| compound | space group | system | theory | remark | result |
|---|---|---|---|---|---|
| orthorhombic BaCu14O8 | F222, no. 22 | - | ML-r2SCAN+U | - | hole mass 3.16 m_e |
| tetragonal aluminum nitride (AlN) | P42/mnm, no. 136 | Mn atom occupying an Al lattice site | ML-DD-RSH-CAM | further charges may be stable | transition level above valence band (0/-1) 2.65 eV |
| cubic ordered Ga0.875In0.125As | F-43m, no. 216 | Ir atom occupying an In lattice site | ML-r2SCAN with HSE06 band edges | further charges may be stable | transition level above valence band (+1/0) 0.37 eV |
| YIr3 | Pm-3m | - | ML-DFT (r2SCAN) | - | resistivity at 300 K 26.1 μΩ cm |
| hexagonal MgRuGe | P-62m, no. 189 | - | ML-DFT (r2SCAN) | - | plasma frequency 3.13 eV |
| HfRh/Al2O3, with 4.5 interfacial O atoms per nm² | - | - | ML-DFT (r2SCAN) | a learned potential made the glass | unrelaxed work of separation 3.36 J/m² |
| monolayer PbI2 on TiN(110) | - | - | ML-r2SCAN+rVV10 | - | unrelaxed work of separation 1.61 J/m² |
| Ac3Zn4Cd2Sn3O14 | Pm | - | ML-DFT (r2SCAN) | - | shear modulus 42.2 GPa |
| triclinic Ag2AsSe3 | P-1, no. 2 | - | ML-r2SCAN and r2SCAN+rVV10 | - | static permittivity 12.9 |
| (0001)-oriented rhombohedral Sc3TaFe8 surface | R3m, no. 160 | - | ML-DFT (r2SCAN) | - | surface energy 2.35 J/m² |
| orthorhombic BaLaCuS3 | Pnma, no. 62 | vacancy on the Cu sublattice | ML-DD-RSH-CAM | further charges may be stable | transition level above valence band (+1/0) 0.21 eV |
| hexagonal zirconium (Zr) | P6/mmm, no. 191 | isolated Ga impurity | ML-DFT (r2SCAN) | - | heat of solution from its element -0.85 eV |